Neural-network predictions for materials that may not exist (not first-principles results)

With ML-r2SCAN+rVV10, we obtain for amorphous B20N34Te46 (ρ = 2.466 g/cm³) (remark: a learned potential made the glass) a Young modulus of 56 GPa. With ML-r2SCAN+rVV10 with HSE06 band edges, we obtain for a film of Tl (0001) on rock salt-type KCl (001) an electron Schottky barrier of 2.54 eV. With ML-DFT-PBEsol, we obtain for the (001) surface of Ca5Ag3 [I4/mcm] a WF of 3.09 eV. Calculations on monolayer MoTe2 on Ag(100) with ML-r2SCAN+rVV10 with HSE06 band edges (remark: this method failed a lab check) yield an electron Schottky barrier of 0.47 eV. Calculations on a dilute Sc impurity in rhombohedral Sb [R-3m, rhombohedral] with ML-r2SCAN+rVV10 yield a solution energy relative to the elemental solute of -0.68 eV. Calculations on monoclinic Be2F5Fr [C2, monoclinic] with ML-DFT (r2SCAN) yield an optical dielectric constant of 1.96. With ML-DFT (r2SCAN), we obtain for V2O5 [Pmmn] (remark: without LO-TO splitting) a maximum zone-center phonon frequency (no LO-TO splitting) of 1063 cm^-1. Calculations on tetragonal Ge4Hf3Pd9Zn8 [P4mm, tetragonal] with ML-DFT (r2SCAN) yield a bulk modulus K of 144 GPa. With ML-DFT (r2SCAN), we obtain for amorphous SiO2/HfO2 with an oxide layer of 50% Ga and 50% Lu (remark: a learned potential made the glass; this method failed a lab check; the HfO2 is largely crystalline) a ΔVth of -0.078 V. With ML-r2SCAN+rVV10, we obtain for amorphous Bi70Fe30 oxide (remark: a learned potential made the glass) a Young modulus of 49.0 GPa. With ML-r2SCAN with hybrid band edges, we obtain for Tm0.9Zr0.1O1.55 deposited on GaN (remark: a learned potential made the glass; this method failed a lab check; 4f levels left out) a conduction band offset (CBO, Tm0.9Zr0.1O1.55 relative to GaN) of 1.44 eV. Calculations on monoclinic AlBaLaO6Ti [P21/m, monoclinic] with an ML model of an optimally tuned hybrid with spin-orbit coupling yield an estimated E_gap of 4.80 eV.